Surrogate-model predictions

Crystal & Symmetry & System & Theory & Remark & Result \\
\hline
theta-Al$_{2}$O$_{3}$ & - & strontium substitutional on aluminum adjacent to a gallium substitutional on aluminum ($\mathrm{Sr_{Al}}$–$\mathrm{Ga_{Al}}$) & surrogate HSE06 & - & binding energy (positive if they attract) (Ga_Al(0) + Sr_Al(0) → Ga_Al–Sr_Al(0)) 0.06 eV \\
monoclinic HfO$_{2}$ & - & indium substitutional on hafnium adjacent to an iodine substitutional on oxygen ($\mathrm{In_{Hf}}$–$\mathrm{I_{O}}$) & surrogate HSE06 & shallow levels aren't counted & transition level below conduction band (+2/0) 4.34 eV \\
alpha-quartz GeO$_{2}$ & - & fluorine substitutional on oxygen adjacent to a boron substitutional on germanium ($\mathrm{F_{O}}$–$\mathrm{B_{Ge}}$) & surrogate HSE06 & shallow levels aren't counted & transition level above valence band (+1/0) 0.45 eV \\
zinc blende AlAs & - & oxygen in an interstitial position adjacent to iron in an interstitial position ($\mathrm{O_{i}}$–$\mathrm{Fe_{i}}$) & ML-predicted HSE06 & - & binding energy (positive if they attract) (Fe_i(+1) + O_i(0) → Fe_i–O_i(+1)) 0.35 eV \\
tetragonal HfSiO$_{4}$ & I4$_{1}$/amd, #141 & molybdenum substitutional on silicon adjacent to a lanthanum substitutional on hafnium ($\mathrm{Mo_{Si}}$–$\mathrm{La_{Hf}}$) & estimated HSE06 & shallow levels aren't counted & transition level below conduction band (+1/0) 3.87 eV \\
zinc blende BAs & F-43m, #216 & bromine interstitial migration, -1 charge state & ML-estimated HSE06 & - & migration barrier 1.79 eV \\
4H-SiC & P63mc & Al on Si's site next to Pt on Si's site & ML-predicted HSE06 & - & binding energy (positive if they attract) (between neutral defects) 0.73 eV \\
diamond (C) & - & substitutional palladium impurity adjacent to a substitutional beryllium impurity ($\mathrm{Pd_{C}}$–$\mathrm{Be_{C}}$) & ML-predicted HSE06 & shallow levels aren't counted & transition level above valence band (+1/0) 1.41 eV \\
hexagonal La2O3 & P-3m1 & C on O's site next to In on La's site & ML-HSE06 & - & binding energy (positive if they attract) (C_O(-1) + In_La(0) → C_O–In_La(-1)) 0.82 eV \\
tetragonal rutile SnO$_{2}$ & - & hafnium substitutional on tin adjacent to an aluminum substitutional on tin ($\mathrm{Hf_{Sn}}$–$\mathrm{Al_{Sn}}$) & ML-predicted HSE06 & shallow levels aren't counted & transition level above valence band (0/-1) 0.87 eV \\
α-quartz SiO$_{2}$ & - & carbon in an interstitial position adjacent to a phosphorus substitutional on oxygen ($\mathrm{C_{i}}$–$\mathrm{P_{O}}$) & surrogate HSE06 & - & binding energy (positive if they attract) (P_O(-1) + C_i(0) → P_O–C_i(-1)) 2.11 eV \\
B4 ZnO & - & nitrogen in an interstitial position adjacent to a sodium substitutional on zinc ($\mathrm{N_{i}}$–$\mathrm{Na_{Zn}}$) & ML-estimated HSE06 & shallow levels aren't counted & transition level above valence band (0/-1) 1.74 eV \\